Rough figures, taken from calculations and perturbed at random.

The approximate DFT-r2SCAN upper bound to the energy barrier for 2D migration in the (0 1 0) plane for the Ta–vacancy pair moving on the Hf sublattice in polar orthorhombic HfO2 (Pca21, 3- charge state) is about 2.91 eV.
Estimated band offset VBM(bottom layer) − VBM(top layer) for LaOBr/BiClTe bilayer (remark: this method failed a lab check: barrier for holes) (approximate r2SCAN+rVV10 with HSE06 band edges): 1.85 eV.
Estimated relative energy when substituting for As in the 8th GaAs atomic layer (main interface site = 0) for the In0.25Ga0.75As/GaAs(001) heterostructure with an interfacial As atom replaced by Sb (sheet concentration of 1.56×10¹⁴ atoms/cm²) (approximate DFT-r2SCAN): about 0.0 eV.
The approximate DFT-HSE06 value of the (0 0 1) in-plane migration barrier for interstitial Zr diffusion in 4H-SiC (P63mc, 4+ charge state) is 1.92 eV.
The predicted dopant segregation energy referenced to the bulk for Sb for Ge in plane 5 (site 3, with 2 Ge and 2 Si as neighbours) at a contact of amorphous Ti0.50(Si,Ge)0.50 on Si0.5Ge0.5, sample 22, using approximate HSE06 + spin-orbit coupling, is -0.52 eV.
Note that the approximate r2SCAN with hybrid band edges conduction band offset (CBO, barrier for electrons) for the GaN/a-Zn0.6Hf0.4O1.4 interface (remark: a learned potential made the glass; this method failed a lab check: barrier for electrons) is about 0.99 eV.
We report the approximate PBE0 E_bind for Ge_Al^{-} + O_N^{-} ⇌ (Ge_Al-O_N)^{2-} (energy released on pairing) for a Ge_Al-O_N pair in w-AlN as 2.0 eV.
In approximate r2SCAN+rVV10 with HSE06 band edges, the band offset VBM(bottom layer) − VBM(top layer) associated with ZrSSe/WSSe bilayer (remark: this method failed a lab check: barrier for holes) is about 1.2 eV.
If you need the band offset VBM(first layer) − VBM(second layer) for the InAs1−xPx (x = 0.5)/InAs1−xPx (x = 0.6875) interface, (001) orientation, at the in-plane lattice constant of InAs, approximate HSE06 + spin-orbit coupling gives 0.1 eV.
Approximate DFT-HSE06 puts the metastable transition level ε(-/0) measured down from the CBM for a C_Si-O_i pair in quartz (SiO2) (P3221) at 2.65 eV.
With exchange and correlation described by approximate PBE0, the E_bind for Al_Hf^{-} + Sr_Hf^{0} ⇌ (Al_Hf-Sr_Hf)^{-} (energy released on pairing) for Al on Hf's site next to Sr on Hf's site in HfO2 (Pca21) (remark: the host may rearrange around Al_Hf–Sr_Hf(-1)) is about 1.69 eV.
When an O_S-Re_W pair in tungstenite (WS2) (P63/mmc) (remark: the donor level of Re_W is probably too deep) is treated with approximate DFT-HSE06, the E_bind for neutral defects (energy released on pairing) is about -0.31 eV.
Here the energy required to form a vacancy for Mo migration by the vacancy mechanism in Pt (Fm-3m, fcc, on Pt's site, paired with a vacancy of Pt) is given by approximate DFT-r2SCAN as about 1.03 eV.
Going by approximate DFT-HSE06, the dopant energy at the interface relative to that in bulk Al0.25Ga0.75As for the Al0.25Ga0.75As/GaAs(001) heterostructure with an interfacial As atom replaced by Se (sheet concentration of 1.56×10¹⁴ atoms/cm²) should be 0.1 eV.
The short answer is that the approximate r2SCAN+rVV10 work of separation W_sep for Rh(111) on In2O3(01−12) (corundum structure) (remark: this method failed a lab check: a work of adhesion's change between two substrates) is 2.3 J/m^2.
The entry for a P_Si-C_i pair in diamond cubic Si records the approximate DFT-r2SCAN transition level ε(0/+) measured from the VBM as about 0.02 eV.
Note that the approximate DFT-r2SCAN unrelaxed W_sep for a-HfO2 covered by largely disordered AlBe (remark: a learned potential made the glass) is 2.15 J/m^2.
The approximate DFT-HSE06 functional places the E_bind for neutral defects (energy released on pairing) for a C_Ga-P_N pair in wurtzite GaN (remark: C_Ga–P_N(+1) can rearrange into a lower defect; C_Ga–P_N can rearrange into a lower defect) at about 1.73 eV.
